# Properties predicted by machine learning for materials that may not exist (not calculations)

GeB4O8 in No. 5
functional: ML-r²SCAN
total IR intensity: 13722 km/mol

MgCu2SiTe2Se2 in No. 42
functional: ML-r²SCAN
total IR intensity: 1588 km/mol

BaGe2PdSe3S3 in No. 6
functional: ML-r2SCAN+rVV10 and r2SCAN
total IR intensity: 1824 km/mol

MgZn2O3 in Cc
functional: ML-r²SCAN
total IR intensity: 3015 km/mol